Estimates from a network trained on simulations for possibly hypothetical materials (not simulated directly):

LaInTe (space group I4/m, No. 87); ML-HSE06; estimated bandgap energy 0.00 eV
NiPtGa (space group P63/mmc), (0001) surface; ML-r²SCAN; surface energy σ 1.35 J m⁻²
MoNi6O7 (space group P-3m1, No. 164), (0001) facet; ML-r²SCAN+U; surface energy σ 1.22 J m⁻²
MgFe3Ge2O8 (space group R-3m, No. 166); ML-r²SCAN+U; hole effective mass mh* 12.9 m_0
melt-quenched amorphous Ga48Te52; an ML model of a learned potential; density 5.03 g/cc
La4Cu2In5 (space group P2/m, No. 10), (011) facet; ML-r²SCAN; WF 3.38 eV
a-SiO2/a-HfO2 (oxide layer: 50% Ba + 50% Yb); ML-r²SCAN (remark: a learned potential made the glass; this method failed a lab check; the HfO2 is largely crystalline); threshold voltage shift ΔVth -0.917 V
amorphous Si54Mo46 oxide; ML-r²SCAN+rVV10 (remark: a learned potential made the glass); density 3.39 g/cc
ScCrAsO6 (space group P42nm, No. 102), I incorporated on the O sublattice; ML-HSE06 (remark: further charges may be stable); transition level ε(0/1-) measured from the VBM 1.90 eV
AlTaO4(010) on TlSe(110); ML-r²SCAN+rVV10 (remark: this method failed a lab check); work of separation (WoS) 0.50 J m⁻²
Sr7Si(NdO3)6 (space group R-3), O vacancy; ML-r²SCAN with HSE06 band edges (remark: further charges may be stable; 4f levels left out); transition level ε(0/1-) measured from the VBM 4.72 eV
Zr28Nb3Cd7Bi15 (space group I-42d, No. 122); ML-r²SCAN; intraband plasma frequency 1.65 eV
Na(111) on MgI2(0001); ML-r²SCAN+rVV10 (remark: this method failed a lab check); work of separation (WoS) 0.13 J m⁻²
melt-quenched amorphous 55.8HfO2·16.3Al2O3·27.9ZrO2; ML-r²SCAN with HSE06's shift (remark: a learned potential made the glass; this method failed a lab check); estimated E_Tauc 5.39 eV
monolayer WSSe (Se side down) in contact with CoSi2(111); ML-r²SCAN+rVV10; unrelaxed separation energy per unit area 0.37 J m⁻²
CdGa4O7 (space group C2/c, No. 15), (110) facet; ML-r²SCAN; surface energy σ 1.21 J m⁻²
a-Co67Ti11B22; ML-r²SCAN (remark: a learned potential made the glass); density 7.74 g/cc
crystalline Bi3Ta on amorphous HfO2; ML-r²SCAN (remark: a learned potential made the glass; this method failed a lab check); WF_eff 4.24 eV
La5Tl15Ag2Rh8Au6 (space group P4/mmm, No. 123); ML-r²SCAN; bulk resistivity at room temperature 55 μΩ cm
ordered Na0.5Li0.5YO3 (space group P21/c, No. 14), (10-1) facet; an ML model of the study of adsorption in HSE06+D4 (starting from r²SCAN's structures); E_ads of OH (HSE06+D4) 0.74 eV
a-SiO2/a-HfO2 (oxide layer: 75% Lu + 25% Ga); ML-r²SCAN (remark: a learned potential made the glass; this method failed a lab check; the HfO2 is largely crystalline); threshold voltage shift ΔVth -0.171 V
O2GaAs (space group P21/c, No. 14); ML-r²SCAN; intraband plasma frequency 3.59 eV
Ta3As (space group Fm-3m, No. 225), (111) facet; ML-r²SCAN; surface energy σ 1.53 J m⁻²
Cs2HfTe3O12 (space group P4332, No. 212); ML-r²SCAN; estimated bandgap energy 2.18 eV